Estimated by a model fitted to DFT

[surrogate r2SCAN+rVV10] LiF(100)/InPS4(100) stack: separation work = 0.16 J m-2